These calculated values have been blurred a little, so none is exact

Formula	Symmetry	System	Functional	Remark	Result
cubic Y2O3	Ia-3	Al occupying one Y site in the first coordination shell of the Al_Y substitutional defect	approximate HSE06	the host may rearrange around Al_Y–Al_Y(+2)	depth of the +2/+1 level below the CBM 4.57 eV
monoclinic HfO2	-	Zr_Hf-V_O complex	approximate HSE06	-	charge transition level (+1/0) below the conduction band minimum 1.84 eV
β-Si3N4	P63/m	C at a N site paired with substitutional Mg on the Si sublattice	approximate HSE06	C_N–Mg_Si(+3) can rearrange into a lower defect; C_N–Mg_Si can rearrange into a lower defect	+3/+2 transition level relative to the CBM (downward) 5.63 eV
monoclinic ZrO2	-	single N atom replacing O adjacent to one Ge atom in place of a host Zr atom	approximate HSE06	-	CBM-referenced depth of ε(+3/+1) 2.68 eV
HfZrO4	Pc	La on Zr's site next to Si on Hf's site, an ordered alloy	approximate HSE06	the host may rearrange around La_Zr–Si_Hf(+1); the host may rearrange around La_Zr–Si_Hf(+2)	CBM-referenced depth of ε(+2/+1) 4.61 eV
α-quartz SiO2	P3221	single F atom replacing O and As occupying one Si site side by side	approximate HSE06	-	distance of the 0/-2 level below the conduction band 1.16 eV
β-Ga2O3	-	Li_Ga-Sn_Ga pair	approximate HSE06	-	transition level below conduction band (+1/0) 2.98 eV
3C-SiC	-	N-on-C substitution immediately neighbouring the V_C defect	approximate HSE06	-	distance of the +1/0 level below the conduction band 0.2 eV